Estimated by a model fitted to DFT

| Crystal | Functional | Remark | Work of separation [J/m²] |
|---|---|---|---|
| Fm-3m Rb2Te(111) on Fm-3m ZrO2(111) | estimated r2SCAN+rVV10 | - | 0.3 |
| rhombohedral Sb(0001)/cubic YbHg(111) | estimated r2SCAN+rVV10 | - | 1.3 |
| hexagonal CdSe(10-10)/trigonal CaO2H2(0001) | estimated r2SCAN+rVV10 | - | 0.3 |
| orthorhombic SrNbO3(100)/half-Heusler NbFeSb(110) | estimated r2SCAN+rVV10 | this method failed a lab check: work of separation | 2.5 |
| NaCl-type NdSb(100)/trirutile MgSb2O6(001) | estimated r2SCAN+rVV10 | this method failed a lab check: work of separation | 2.9 |
| Fm-3m Pt(111) on Ibam Ti6Ge5(110) | estimated r2SCAN+rVV10 | - | 4.8 |
| rhombohedral Bi3Se4(0001)/hexagonal NdGa2(10-11) | estimated r2SCAN+rVV10 | - | 1.4 |
| cubic YB6(111)/hexagonal Pt2B(10-10) | estimated r2SCAN+rVV10 | - | 2.6 |
| NaCl-type HoS(100)/orthorhombic SiS2(010) | estimated r2SCAN+rVV10 | this method failed a lab check: work of separation | 0.7 |
| cubic SrZrO3(100)/cubic PtP2(100) | estimated r2SCAN+rVV10 | - | 1.5 |
| hexagonal Zr5Ge3(10-10)/tetragonal PbTiO3(100) | estimated r2SCAN+rVV10 | this method failed a lab check: work of separation | 2.8 |
| WC-type ZrTe(10-11)/hexagonal BaAg5(11-21) | estimated r2SCAN+rVV10 | - | 1.7 |